Machine-learning estimates, not calculations

Ni(111) on N-ended MoN(11−20) (δ-MoN structure) by ML-estimated r2SCAN+rVV10 (remark: this method has passed no lab check, and failed one on pairs that react) → work of separation (WoS) 2.43 J/m^2
V3B4(001) [Immm]/NbAs(001) [I41md] junction by ML-estimated r2SCAN+rVV10 → work of interfacial separation 4.46 J/m^2
SrGa4(112) [I4/mmm]/Rh2P(100) [Fm-3m] junction by ML-estimated r2SCAN+rVV10 → work of interfacial separation 3.74 J/m^2
Nb2Se(100) [C2/m]/SnO2(100) [P42/mnm] junction by ML-estimated r2SCAN+rVV10 (remark: this method failed a lab check: work of separation) → work of interfacial separation 2.04 J/m^2